Predictions of a model fitted to DFT for real and hypothetical materials (not first-principles results).

At the ML-r²SCAN+rVV10 level, Ni(111) on top of PtSi(210) (remark: this method failed a lab check) shows a work of separation W$_{sep}$ of 3.28 J m-2.

At the ML-RPBE level, Sc$_{3}$Rh$_{2}$(102) surface (P4/mmm) shows a ΔE_H (RPBE) of -0.85 eV.

At the ML-r²SCAN+rVV10 level, Pb(111) on top of LaPO$_{4}$(001) (remark: this method failed a lab check) shows a work of separation W$_{sep}$ of 0.39 J m-2.

According to ML-r²SCAN+rVV10, TaN(100) [Fm-3m]/Sr$_{2}$TiO$_{4}$(001) [I4/mmm] (remark: this method failed a lab check) has a work of separation W$_{sep}$ of 1.21 J m-2.

According to ML-r²SCAN with hybrid band edges, amorphous Ho2Ge2O7 on Si (remark: a learned potential made the glass; this method failed a lab check; 4f levels left out) has a conduction band offset (barrier for electrons) of 1.02 eV.

According to ML-r²SCAN0, Mg$_{2}$Ta$_{6}$Ti$_{3}$ZnO$_{24}$ (P2) has a static ε$_{r}$ of 29.5.

At the ML-r²SCAN level, AgTiSe$_{2}$ (Cmmm) shows an estimated band-gap energy of 0.00 eV.

At the ML-r²SCAN level, K$_{2}$NaAlO$_{3}$ (P-1) shows a bulk elastic modulus of 52 GPa.

At the ML-r²SCAN level, Fe$_{0.63}$W$_{0.26}$B$_{0.11}$ glass (remark: a learned potential made the glass) shows a mass density (ρ) of 11.45 g/cm3.

At the ML-r²SCAN level, Au5Cu (C2/m) shows a modulus of rigidity (G) of 22.1 GPa.

According to ML-r²SCAN, MgAl$_{3}$GeN$_{5}$ (R3m) has an effective mass (holes) of 2.03 m0.

According to ML-r²SCAN+rVV10, CaBeSi$_{2}$S$_{6}$ (P4/nbm) has an estimated band-gap energy of 3.13 eV.